Rough figures, taken from calculations and perturbed at random.

In approximate HSE06, the energy difference ΔE (Ga site in the 2nd Al₀.₂₅Ga₀.₇₅As atomic plane minus main interfacial site) associated with Mg in place of Al or Ga at the interface of Al0.25Ga0.75As on GaAs(001) (1.56×10¹⁴ per cm²) is about -0.01 eV.
For a system consisting of the interface of Si0.5Ge0.5 on Si(111) (remark: the alloy is an ordered stand-in), the approximate HSE06 valence band offset ΔE_v (positive if lower in Si) is about 0.3 eV.
The approximate HSE06 result for the change in the band offsets of Al₀.₂₅Ga₀.₇₅N relative to GaN of B in place of Al or Ga at the interface of Al0.25Ga0.75N on GaN(0001) (2.85×10¹⁴ per cm²) is about 0.0 eV.
Modelling an interfacial As_Ge or As_Si defect in the Si₀.₅Ge₀.₅/Si(111) heterostructure (0.65×10¹⁴ cm⁻²) (remark: the alloy is an ordered stand-in) with approximate r2SCAN, one finds that the energy change on moving the impurity from bulk silicon to the interface is 0.1 eV.
Within approximate HSE06, the (-1/-2) level's depth below the conduction band minimum for the vacancy-P pair (Va_Cd–P_Te) in cadmium(II) telluride (CdTe) (remark: the host may rearrange around P_Te–v_Cd(-1); P_Te–v_Cd can rearrange into a lower defect) comes to about 0.05 eV.
Modelling F migration by the vacancy mechanism in MgO (Fm-3m, rock-salt, on O's site, paired with a vacancy of O, charge +1) (remark: At the highest saddle the closed shell isn't the lowest electronic state) with approximate HSE06, one finds that the 3D migration energy barrier E_m is about 4.45 eV.
The ΔΦ_Bn obtained with approximate r2SCAN (VASP, relaxed) for a-Ti₀.₅₀Si₀.₅₀/Si contact sample 14 with interstitial Se in the film (site 1, neighbors: 4 Ti, 5 Si) is 0.2 eV.
[approximate r2SCAN (Ansatz, unrelaxed)] The ΔΦ_Bn for sample 4 of the Si₀.₅Ge₀.₅/amorphous Ni₀.₅₀(Si,Ge)0.50 junction with Si replaced by P at site 4 of plane 2 (neighbour shell of 1 Ni, 2 Ge and 2 Si) is about -0.25 eV.
Approximate r2SCAN puts the work per unit area to separate the interface without relaxation for an Al₃Si/a-Al₂O₃ stack (remark: a learned potential made the glass) at 1.7 J m⁻².
As for C2/c Y2SiO5(10-1) on Pnma SrZnO2(101), the valence band offset ΔE_v (positive if lower in SrZnO₂) with approximate r2SCAN+rVV10 with HSE06 band edges comes out at -1.1 eV.
We consider Ag with Ga in solid solution (900 K), for which the approximate r2SCAN solute segregation energy at the strongest trapping site is -0.10 eV.
Density functional theory with approximate r2SCAN+rVV10 with HSE06 band edges puts the conduction band offset ΔE_c (positive if lower in ScAlN₂) for a trigonal Ba₃MgNb₂O₉(0001)/orthorhombic ScAlN₂(100) [wurtzite (11-20)] heterostructure at about -1.0 eV.
For the energy change on moving the impurity from bulk germanium to the interface for interstitial copper at the interface of germanium grown on (001)-oriented Si₀.₂₅Ge₀.₇₅ (1.59×10¹⁴ cm⁻²) (remark: another sort of site lies lower; the alloy is an ordered stand-in), the approximate HSE06 value is -0.14 eV.
With the approximate HSE06 functional, the E_b (Si_C⁰ + Si_C⁺¹ -> (Si_C-Si_C)⁺¹, > 0 is attractive) for the Si-Si pair (Si_C–Si_C) in 4H-carborundum works out to 1.0 eV.
The table lists the approximate r2SCAN solute segregation energy at the strongest trapping site for K-doped hcp-Co at 800 K as about -1.6 eV.
Going by approximate PBE0, the E_b (C_O⁺⁶ + Si_In⁺¹ -> (C_O-Si_In)⁺⁷, > 0 is attractive) for the Si-C pair (Si_In–C_O) in c-diindium trioxide (remark: the host may rearrange around C_O–Si_In(+7); C_O–Si_In(+7) may not be converged; C_O(+6) may not be converged) should be about -0.42 eV.
